Compound, Space group, System, Functional, Remark, Result
orthorhombic BaPd (010)/monoclinic As2Se3 (010), -, -, ML-r²SCAN+rVV10, this method failed a lab check, work of separation 1.2 J/m²
Ba5SnTe6, C2/m, Sb on Sn's site, ML-r²SCAN+rVV10 with HSE06 band edges, further charges may be stable, transition level above valence band (+1/0) 1.6 eV